Machine-learning estimates, not calculations

With ML-estimated HSE06, we obtain for As substituting for O as a nearest neighbour of Ca substituting for Zr in monoclinic ZrO2 [P21/c] a binding energy (positive if they attract) (between neutral defects) of 3.67 eV. Calculations on In substituting for Si next to Cd substituting for Si in ZrSiO4 [I41/amd] with surrogate HSE06 yield a binding energy of the +1 complex of 0.35 eV. Calculations on an extra, interstitial Na atom beside Ba substituting for Hf in monoclinic HfO2 [P21/c] with surrogate HSE06 yield a pair binding energy (Ba_Hf(0) + Na_i(+1) → Ba_Hf–Na_i(+1)) of 0.37 eV. With ML-HSE06, we obtain for a single As atom replacing In adjacent to one Zr atom in place of a host In atom in ZB InP a binding energy (positive if they attract) (As_In(0) + Zr_In(+1) → As_In–Zr_In(+1)) of 0.24 eV.